Estimated by a model fitted to DFT

According to ML-HSE06, N in interstitial configuration carrying total charge +3 in SiC (4H) has a migration barrier of 1.58 eV. According to ML-estimated r2SCAN, Co_int in the 0 charge state in monoclinic ZrO2 has a migration enthalpy of 1.89 eV.